Machine-learning estimates, not calculations

ML-estimated r2SCAN+rVV10 predicts that RbLuSe2 (10-14) covered by CaAg (010) (remark: this method failed a lab check: work of separation) has a work of separation per unit area of 0.86 J/m².
ML-estimated r2SCAN+rVV10 gives MgSb2O6 (001) covered by ThP (100) (remark: this method failed a lab check: work of separation) a work of separation per unit area of 3.45 J/m².
ML-estimated r2SCAN+rVV10 gives ZnSe (110) covered by TaN (10-10) [P-6m2] (remark: this method failed a lab check: work of separation) a work of separation per unit area of 0.42 J/m².
ML-estimated r2SCAN+rVV10 gives ScB12 (111) covered by hexagonal NbN (10-10) a work of separation per unit area of 2.92 J/m².
ML-estimated r2SCAN+rVV10 gives P4/mmm Ba2Nb5O9(001) on Pm-3m NbO(100) a work of separation per unit area of 4.04 J/m².
ML-estimated r2SCAN+rVV10 gives Ni (001) in contact with B-terminated aluminium diboride-type AlB2 (0001) (remark: this method has passed no lab check, and failed one on pairs that react) an interface separation energy of 4.36 J/m².
ML-estimated r2SCAN+rVV10 gives Sn (101) covered by Ti3Al (10-10) a work of separation per unit area of 2.98 J/m².
ML-estimated r2SCAN+rVV10 gives Zr3O (10-11) covered by Ti5Te4 (100) a work of separation per unit area of 1.39 J/m².
ML-estimated r2SCAN+rVV10 predicts that LaSF (001) covered by CuAu3 (100) (remark: this method failed a lab check: work of separation) has a work of separation per unit area of 1.39 J/m².
ML-estimated r2SCAN+rVV10 predicts that Nb3Sn (100) covered by Ta4AlC3 (0001) has a work of separation per unit area of 4.28 J/m².
ML-estimated r2SCAN+rVV10 predicts that F-43m BAs(111)A on R-3m NaYS2(0001) has a work of separation per unit area of 0.34 J/m².
ML-estimated r2SCAN+rVV10 predicts that La (001) in contact with SiO2 (100) (rutile type) (remark: this method failed a lab check: a work of adhesion's change between two substrates) has an interface separation energy of 0.81 J/m².
ML-estimated r2SCAN+rVV10 predicts that Fm-3m Cu(111) on Fm-3m VH2(110) has a work of separation per unit area of 2.55 J/m².
ML-estimated r2SCAN+rVV10 gives Cd (0001) in contact with Ca-terminated orthorhombic perovskite-type CaTiO3 (010) (remark: this method failed a lab check: a work of adhesion's change between two substrates) an interface separation energy of 0.55 J/m².
ML-estimated r2SCAN+rVV10 predicts that Tl2O (0001) covered by TaMoN (001) (remark: this method failed a lab check: work of separation) has a work of separation per unit area of 0.97 J/m².
ML-estimated r2SCAN+rVV10 gives InNbO4 (010) covered by Cu (100) (remark: this method failed a lab check: work of separation) a work of separation per unit area of 1.34 J/m².